Surrogate-model predictions for real and hypothetical materials (not simulated directly).

| formula | space group | system | theory | remark | result |
|---|---|---|---|---|---|
| Sr2Si3O8 | P21/c | (100) surface | ML-r2SCAN | - | ionization energy 6.33 eV |
| Sr2Ca3Al8Zn3 | No. 6 | - | ML-r2SCAN | - | plasma frequency 3.02 eV |
| Fr14Rb4AgIr7Cl48 | Fm-3m | Cl vacancy | ML-HSE06 | further charges may be stable | transition level above valence band (+1/0) 0.69 eV |
| iridium(111) on lanthanum aluminate (10−14) (rhombohedral perovskite structure) | - | - | ML-r2SCAN+rVV10 with HSE06 band edges | - | electron barrier 2.15 eV |
| In0.375Al0.375Ga0.25As–Ga0.375In0.625As heterointerface on a (001) GaSb substrate | - | - | ML-HSE06 with spin–orbit coupling | this method failed a lab check | hole barrier from the first layer into the second -0.10 eV |
| amorphous nickel-chromium-bismuth-phosphorus (86 at.% Ni, 6 at.% Cr, 5 at.% Bi and 3 at.% P) | - | - | ML-r2SCAN | a learned potential made the glass | density 9.14 g/cm³ |
| CsH29C27N4O9 | No. 31 | - | ML-r2SCAN+rVV10 | without LO-TO splitting | highest zone-center phonon 3447 cm⁻¹ |
| CeTaGaN | P-6m2 | - | ML-r2SCAN | - | bulk modulus 138 GPa |
| C13H13ClCuN2O2 | No. 2 | - | ML-r2SCAN | - | mean lattice thermal conductivity with one isotope of each element at 300 K by the Boltzmann equation in r2SCAN 1.67 W/(m K) |
| monolayer Bi2Te3 on In(101) | - | - | ML-r2SCAN+rVV10 | - | unrelaxed work of separation 0.46 J/m² |
| amorphous niobium-germanium-selenium (38 at.% Nb, 21 at.% Ge and 41 at.% Se) | - | - | ML-r2SCAN+rVV10 | a learned potential made the glass | density 5.98 g/cm³ |
| SrCeF6 | No. 225 | (110) surface plane, from the bulk band edges | ML-r2SCAN | - | ionization energy 9.38 eV |
| Na2Al2ThSi3O12 | I41/acd | - | ML-r2SCAN | - | estimated band gap 5.49 eV |
| amorphous Al-Zr-Nb-Y-O (cation ratio Al:Zr:Nb:Y = 33:32:20:15) | - | - | ML-r2SCAN | a learned potential made the glass | static dielectric constant 18.2 |
| In3TeF7 | P3m1 | - | ML-r2SCAN+rVV10 | - | electron effective mass 0.48 electron masses |
| amorphous Sb16Hf20Se60Te4 | - | - | ML-r2SCAN | a learned potential made the glass | static dielectric constant 22.3 |
| ZrAg/diamond(111) Schottky contact | - | - | ML-r2SCAN with HSE06 band edges | this method failed a lab check | electron barrier 4.06 eV |
| amorphous La80Si20 oxide | - | - | ML-r2SCAN+rVV10 | a learned potential made the glass | Young's modulus 79 GPa |
| amorphous Si-Zr-Al-O (cation ratio Si:Zr:Al = 50:28:22) | - | - | ML-r2SCAN+rVV10 | a learned potential made the glass | formation energy -3.17 eV/atom |
| InP0.8125As0.1875–Al0.5In0.5P heterointerface on a (001) GaAs substrate | - | - | ML-HSE06 with spin–orbit coupling | this method failed a lab check | hole barrier from the first layer into the second 0.60 eV |
| Zn16ZrTi7O32 | No. 12 | - | ML-r2SCAN | - | bulk modulus 157 GPa |
| Zr3Pd2Zn9 | Immm | (001) surface | ML-r2SCAN | - | work function 4.04 eV |
| Sc11Al19Ir6Os4 | C2/m | - | ML-r2SCAN | - | plasma frequency 2.26 eV |
| Fm-3m KCl(110) on Fd-3m Ge(110) | - | - | ML-r2SCAN+rVV10 | this method failed a lab check | work of separation 0.35 J/m² |
| bilayer TiSiTe | - | - | ML-r2SCAN+rVV10 | this method failed a lab check | work of separation 0.459 J/m² |
| MoMnAs | No. 216 | - | ML-r2SCAN | - | bulk modulus 210 GPa |
| YIr2GaAs | No. 186 | - | ML-r2SCAN | - | plasma frequency 4.16 eV |
| La3Cu2Sn7 | Cmmm | (201) surface | ML-r2SCAN | - | surface energy 0.71 J/m² |
| amorphous Mg56Ta44 oxide | - | - | an ML model of a learned potential | - | density 5.71 g/cm³ |
| amorphous Al58Fe42 oxynitride with 32% N | - | - | ML-r2SCAN with HSE06's shift | a learned potential made the glass; this method failed a lab check | estimated Tauc gap 3.62 eV |
| Ba7Y2Br2O14 | No. 1 | (010) surface plane, from the bulk band edges | ML-r2SCAN+U | - | ionization energy 3.70 eV |
| BiHoO3 | R-3 | (0001) surface | ML-r2SCAN+U+rVV10 | 4f levels left out | ionization energy 4.52 eV |